Estimated by a model fitted to DFT

[ML-r²SCAN+rVV10] Mo5Si3 (110)/ZrC (100) junction: work of separation = 3.46 J/m²
[ML-r²SCAN+rVV10] Mo2C (101)/Pr2O2Te (101) junction (remark: this method failed a lab check: work of separation): work of separation = 1.81 J/m²
[ML-r²SCAN+rVV10] TiAl3 (001)/CuPN2 (101) junction (remark: this method failed a lab check: work of separation): work of separation = 3.41 J/m²
[ML-r²SCAN+rVV10] ScAl3 (111)/PbS (100) junction (remark: this method failed a lab check: work of separation): work of separation = 1.23 J/m²
[ML-r²SCAN+rVV10] PtIn2 (111)/PrPt2 (100) junction: work of separation = 2.39 J/m²
[ML-r²SCAN+rVV10] Ba2PCl (10-14)/RbLaSe2 (10-14) junction: work of separation = 0.99 J/m²
[ML-r²SCAN+rVV10] Pm-3m TaIr3(100) on Cmce Bi2TeO6(010) (remark: this method failed a lab check: work of separation): work of separation = 3.66 J/m²
[ML-r²SCAN+rVV10] ScPtSb (110)/RbCl (110) junction: work of separation = 0.81 J/m²
[ML-r²SCAN+rVV10] Sc5Si3 (10-10)/FeBO3 (10-11) junction (remark: this method failed a lab check: work of separation): work of separation = 2.97 J/m²
[ML-r²SCAN+rVV10] I41/a CaZnF4(101) on Fm-3m LaN(100): work of separation = 1.27 J/m²
[ML-r²SCAN+rVV10] Pm-3m HfIr3(100) on P4/mmm MnIr(101): work of separation = 5.28 J/m²
[ML-r²SCAN+rVV10] P-3m1 HfTe2(0001) on Pm-3m Pd3Sn(100): work of separation = 1.48 J/m²
[ML-r²SCAN+rVV10] CoPt (101)/HfB2 (11-20) junction: work of separation = 3.89 J/m²
[ML-r²SCAN+rVV10] Pt (111)/ZrOS (100) junction (remark: this method failed a lab check: work of separation): work of separation = 2.04 J/m²
[ML-r²SCAN+rVV10] Ge (110)/AgInS2 (110) junction: work of separation = 1.57 J/m²
[ML-r²SCAN+rVV10] PrMg (100)/LiPb (10-11) junction: work of separation = 1.67 J/m²
[ML-r²SCAN+rVV10] V3S (101)/AcH2 (110) junction: work of separation = 1.62 J/m²
[ML-r²SCAN+rVV10] P63/mcm Mn5Ge3(10-10) on Fm-3m PbSe(110) (remark: this method failed a lab check: work of separation): work of separation = 1.03 J/m²
[ML-r²SCAN+rVV10] LaH2 (111)/GaS (0001) junction (remark: this method failed a lab check: work of separation): work of separation = 0.73 J/m²
[ML-r²SCAN+rVV10] NiSi (001)/NbRh3 (100) junction: work of separation = 4.48 J/m²
[ML-r²SCAN+rVV10] NbAu2 (10-11)/TlBiS2 (0001) junction (remark: this method failed a lab check: work of separation): work of separation = 0.79 J/m²
[ML-r²SCAN+rVV10] FePt (100)/RuAl (110) junction: work of separation = 3.86 J/m²
[ML-r²SCAN+rVV10] In (101)/Ni2Ge (101) junction: work of separation = 2.13 J/m²
[ML-r²SCAN+rVV10] Fm-3m Pb(100) on Pm-3m YMg(110): work of separation = 1.64 J/m²
[ML-r²SCAN+rVV10] Im-3m Fe(111) on R-3m MoB2(01-12): work of separation = 4 J/m²
[ML-r²SCAN+rVV10] P63/mmc Ti2AlN(0001) on Pm-3m CoAl(110): work of separation = 4.79 J/m²
[ML-r²SCAN+rVV10] TaSi2 (10−11)–Ti (0001) interface (remark: this method has passed no lab check, and failed one on pairs that react): work of separation = 4.3 J/m²
[ML-r²SCAN+rVV10] Ta3AlC2 (0001)/ZrMo2 (111) junction: work of separation = 6.24 J/m²
[ML-r²SCAN+rVV10] MoSi-terminated Mo3Si (001)–Fe (110) interface (remark: this method has passed no lab check, and failed one on pairs that react): work of separation = 4.52 J/m²
[ML-r²SCAN+rVV10] Ta (110)/Sb (01-15) junction: work of separation = 2.63 J/m²
[ML-r²SCAN+rVV10] C49-type TiSi2 (111)–Os (0001) interface (remark: this method has passed no lab check, and failed one on pairs that react): work of separation = 4.14 J/m²
[ML-r²SCAN+rVV10] I4/mcm CuAl2(110) on P3121 GeO2(10-11) (remark: this method failed a lab check: work of separation): work of separation = 2.13 J/m²